Surrogate-model predictions

| Crystal | Method | Remark | Interfacial work of separation [J/m2] |
|---|---|---|---|
| MgCu2-type YNi2(110) on chalcopyrite AgAlTe2(110) | estimated r2SCAN+rVV10 | this method failed a lab check: work of separation | 2.23 |
| cubic Nb3Al2C(100) on polar orthorhombic ZrO2(100) | estimated r2SCAN+rVV10 | this method failed a lab check: work of separation | 2.22 |
| CuAu(101) on a CaTiO3(100) (orthorhombic perovskite type) substrate | estimated r2SCAN+rVV10 | this method failed a lab check: a work of adhesion's change between two substrates | 0.72 |
| cubic LaRu2(100) on t-HfO2(100) | estimated r2SCAN+rVV10 | this method failed a lab check: work of separation | 1.87 |
| Re(0001) on a B2O3(01−11) (trigonal boria type) substrate | estimated r2SCAN+rVV10 | this method failed a lab check: a work of adhesion's change between two substrates | 0.59 |
| hexagonal Cd(0001) on cubic YH2(111) | estimated r2SCAN+rVV10 | - | 1.18 |
| cubic HfN(100) on pyrochlore Bi2Ir2O7(100) | estimated r2SCAN+rVV10 | - | 3 |
| cubic GeTe(100) on rhombohedral AgScO2(01-12) | estimated r2SCAN+rVV10 | - | 0.65 |
| orthorhombic TiSi(110) on hexagonal AlB2(0001) | estimated r2SCAN+rVV10 | - | 2.75 |
| tetragonal BaO2(001) on rhombohedral Ga2O3(10-11) | estimated r2SCAN+rVV10 | - | 0.78 |
| Pm-3m YbHg(111) on P-3m1 La2O2Se(0001) | estimated r2SCAN+rVV10 | this method failed a lab check: work of separation | 0.87 |
| orthorhombic Pt3Ge2(001) on A15 Nb3Te(111) | estimated r2SCAN+rVV10 | - | 3.29 |
| cubic TiN(100) on tetragonal Sn(110) | estimated r2SCAN+rVV10 | - | 1.02 |
| hexagonal MgB2(10-11) on B1 LiF(100) | estimated r2SCAN+rVV10 | this method failed a lab check: work of separation | 0.57 |
| hexagonal C(0001) on rhombohedral Bi2Te2S(0001) | estimated r2SCAN+rVV10 | this method failed a lab check: work of separation | 0.3 |
| cubic YB12(111) on cubic SiC2N4(111) | estimated r2SCAN+rVV10 | this method failed a lab check: work of separation | 1.12 |
| P63/mmc Re(0001) on Fm-3m PbTe(100) | estimated r2SCAN+rVV10 | this method failed a lab check: work of separation | 1.81 |
| rhombohedral LiPb(10-11) on triclinic HfZrO4(001) [baddeleyite (001)] | estimated r2SCAN+rVV10 | this method failed a lab check: work of separation | 1.51 |
| Fd-3m Ca2Ta2O7(100) on C2/c BiVO4(010) | estimated r2SCAN+rVV10 | - | 1.21 |
| P42/nmc ZrO2(001) on Fdd2 Ag2O3(010) | estimated r2SCAN+rVV10 | - | 1.96 |
| P213 CoSi(111) on R-3m MoB2(10-14) | estimated r2SCAN+rVV10 | - | 3.81 |
| P63/mmc C(0001) on Pm-3m TiIr3(111) | estimated r2SCAN+rVV10 | - | 0.79 |
| tetragonal Ni2B(110) on A15 W(111) | estimated r2SCAN+rVV10 | - | 6.15 |
| TaN(10-10) [P-62m] on orthorhombic BiTi8O7(010) | estimated r2SCAN+rVV10 | - | 3.22 |
| Cmcm Nb2B3(010) on F-43m CdTe(110) | estimated r2SCAN+rVV10 | this method failed a lab check: work of separation | 1.92 |
| cubic ScNiSb(110) on spinel MgSc2S4(110) | estimated r2SCAN+rVV10 | - | 1.4 |
| hexagonal Hf5Ge3(10-11) on fcc Cu(111) | estimated r2SCAN+rVV10 | - | 2.98 |
| orthorhombic MoGe2(101) on rhombohedral GeTe(11-20) | estimated r2SCAN+rVV10 | this method failed a lab check: work of separation | 1.49 |
| orthorhombic CaTi2O4(001) on cubic BP(100) | estimated r2SCAN+rVV10 | this method failed a lab check: work of separation | 1.98 |
| cubic TaIr3(100) on cubic LuRh2(111) | estimated r2SCAN+rVV10 | - | 5.3 |
| face-centered cubic Al(111) on hexagonal TiSe(10-10) | estimated r2SCAN+rVV10 | - | 0.94 |
| Pnma BaCu2S2(101) on P63/mmc YSF(0001) | estimated r2SCAN+rVV10 | - | 1.24 |